Estimates, from a fitted model

# ML-estimated band-gap energy [electron volts]; ML-estimated Debye temperature θ_D [K]; ML-estimated mean atomic volume [Å³]; ML-estimated indentation hardness [GPa]; ML-estimated total thermal conductivity [W/m·K]
In2FeS3.91Se0.09 1.40, 260, 22.1, 3.12, 2.2
In4GeSb2S 0.37, 207, 30.3, 2.73, 2.5
Na0.3K0.7Ag2TaS4 2.42, 161, 25.1, 1.48, 0.59
barium tin bismuth selenide (Ba3Sn0.47Bi2.53Se8) (Pnma) 0.79, 182, 30.7, 1.19, 0.43
Cl4Hg3O2Zn 2.79, 140, 22.3, 0.88, 0.60
HoNi0.92Sb0.95Bi0.05 0.12, 315, 20.9, 5.8, 2.7
SrNiSO 1.03, 294, 17.62, 3.60, 3.1
Cd4Ge4K10Se17 2.40, 180, 28.9, 1.22, 0.77
barium gallium lead selenide (Ba6Ga2PbSe11) 1.95, 186, 30.3, 2.12, 0.50
RbPr2ZnAs3 0.73, 216, 27.9, 3.17, 1.1
BaLa4O7 5.04, 350, 17.35, 5.9, 1.8
Ba2Sb0.38As1.62S5 2.03, 216, 27.3, 1.24, 0.69
neodymium hafnium zirconium oxide (Nd2Hf1.7Zr0.3O7) 4.89, 459, 13.75, 12.2, 1.7
CuGaP2Se6 1.74, 185, 23.0, 2.47, 2.1
CrSiTe0.9Se2.1 0.83, 245, 23.6, 2.66, 1.3
Cr2Mo3O12 2.52, 380, 15.37, 5.9, 3.4
copper aluminum chromium oxide (CuAl0.3Cr0.7O2) 3.08, 495, 10.66, 8.1, 4.2
RbPr2Cu0.96O0.04S4 1.85, 257, 25.1, 2.62, 1.2
KSmSe0.06S1.94 3.49, 284, 27.0, 1.96, 2.6
Cs2Sn0.5Pd0.5Cl6 (Fm-3m) 2.09, 134, 30.8, 0.99, 0.56
lutetium zinc selenide (Lu2ZnSe4) 1.86, 219, 25.6, 2.85, 2.1
Ge0.2Te0.21Pb0.79Se0.8 0.36, 170, 28.9, 0.78, 0.53
Ba2Ta0.95Ru0.05InO6 3.05, 440, 14.19, 10.7, 4.4
P2Se8Zn3 (P213) 2.23, 221, 24.4, 2.65, 1.5